- cubic francium rubidium lutetium fluoride (Fr2RbLuF6) in Fm-3m: ML-DFT (r2SCAN) mean electron mass 0.4 electron masses
- tetragonal intermetallic ZrCuZn2 in P4/mmm: ML-DFT (r2SCAN) predicted band gap 0.0 eV
- monoclinic strontium metaborate (SrB2O4) in P21/c: ML-r2SCAN+rVV10 bulk modulus 135 GPa
- film of orthorhombic LaLuO3(001) on cubic YP(100): ML-r2SCAN+rVV10 (remark: this method failed a lab check) work of separation 1.4 J/m²
- monoclinic Sr4TmO10B3 in Cm, O-site vacancy (V_{O}): ML-DD-RSH-CAM (remark: further charges may be stable; 4f levels left out) transition level above valence band (+1/0) 5.7 eV
- NaCo2O4 in Fd-3m, (110) surface: ML-RPBE adsorption energy of O by RPBE 2.0 eV
- hexagonal MoAt3 in P63/mcm: ML-r2SCAN+rVV10 predicted band gap 1.4 eV
- hexagonal cesium lead sulfide (Cs6PbS4) in P63mc, Pb antisite on the Cs site (Pb_{Cs}), in the growth environment that most promotes this defect: ML-r2SCAN+rVV10 with HSE06 band edges (remark: further charges may be stable) formation energy with Fermi level in mid gap 0.6 eV
- Sc5B4C6 in Cmmm: ML-DFT (r2SCAN) energy of formation -0.7 eV per atom
- interface of BaSnO3 with Ba0.5Sr0.5Zr0.75Sn0.25O3 on BaSnO3(001): an ML model of a dielectric-dependent hybrid with spin–orbit coupling (remark: this method failed a lab check) electron barrier from the first layer into the second 3.0 eV
- tetragonal palladium hafnium fluoride (PdHfF6) in I4/mmm: ML-DFT (r2SCAN) predicted band gap 2.0 eV
- LiTiRhSi in F-43m, V on Li's site: ML-r2SCAN with HSE06 band edges (remark: further charges may be stable) transition level above valence band (0/-1) 1.3 eV
- BaPbCr2O5 in P-1: ML-DFT-PBEsol bulk modulus 68 GPa
- tetragonal aluminum thallium antimonide (AlTlSb2) in I-42d, (1 0 2) face, from the bulk band edges: ML-r2SCAN+rVV10 ionization potential 4.7 eV
- ML Sb2Te3/CoSi2(111): ML-r2SCAN+rVV10 with HSE06 band edges (remark: this method failed a lab check) electron barrier 0.0 eV
- triclinic InLu3Ba2Se8O24(0 0 1) surface in P-1: ML-r2SCAN+U surface energy 0.4 J/m²